Properties predicted by machine learning for known or invented materials (not simulated directly).

| compound | space group | functional | static dielectric constant |
|---|---|---|---|
| thallium tetrathiophosphate | #173 | ML-r²SCAN | 16 |
| Al3Si7Ag3Ge5N20 | #4 | ML-r2SCAN+rVV10 | 9 |
| Zr4TiSnO12 | P21 | ML-r²SCAN | 28 |
| BaGa2TeO6 | #15 | ML-r²SCAN | 11 |
| LaAgSn2Te4 | #10 | ML-r2SCANh | 72 |
| Rb2LiFeF6 | #166 | ML-r2SCAN+U and HSE06 | 8 |
| Cd8TeSe7 | #186 | ML-r2SCAN and r2SCAN+rVV10 | 10 |
| BaAgScS3 | P21/m | ML-r²SCAN | 17 |
| OsAl2 | #70 | ML-r²SCAN | 40 |
| barium zinc diphosphate | #14 | ML-r²SCAN | 8 |
| OsSbTi | P21/c | ML-r²SCAN | 41 |
| Li2FeF4 | #141 | ML-r2SCAN+U and HSE06 | 9 |
| Bi3CoO6 | #36 | ML-r2SCAN+U and HSE06 | 40 |
| anhydrous zinc sulfate | #15 | ML-r²SCAN | 6.4 |
| Ca2TiFe2O7 | C2/c | ML-r2SCAN+U and HSE06 | 24 |
| KAgCdSe2 | #67 | ML-r2SCAN and r2SCAN+rVV10 | 11 |
| InTa4S8 | #160 | ML-r2SCAN+rVV10 | 14 |
| LaBiOSe2 | #57 | ML-r²SCAN | 54 |
| CsHf2(AsO4)3 | #23 | ML-r²SCAN | 10 |
| Ca3SrNiO5 | #129 | ML-r2SCAN+U, with HSE06's ε∞ | 19 |
| platinum(IV) sulfide | #164 | ML-HSE06+D3 | 16 |
| CoMn2Ti3(PO4)6 | #1 | ML-r2SCAN+U and HSE06 | 11 |
| NaVS2 | #166 | ML-r2SCAN+U and HSE06 | 14 |
| Mg2Cd2GeSe4S2 | C2/c | ML-r2SCAN and r2SCAN+rVV10 | 9 |
| LiCrTe2O8 | #161 | ML-r2SCAN+U and HSE06 | 11 |
| Al4In4SiSbAs8 | #17 | ML-r²SCAN | 13 |
| RbBaSb | #129 | ML-r2SCAN and r2SCAN+rVV10 | 12 |
| LaSiScO5 | P31 | ML-r²SCAN | 16 |
| C22H30MgO10 | #2 | ML-r²SCAN | 4.0 |
| La2AgGaO5 | Cmc21 | ML-r²SCAN | 22 |
| MgTa2Rh2PbW2O12 | #15 | ML-r2SCAN+U and HSE06 | 36 |
| Li15CrFe10O26 | P-31m | ML-r2SCAN+U and HSE06 | 21 |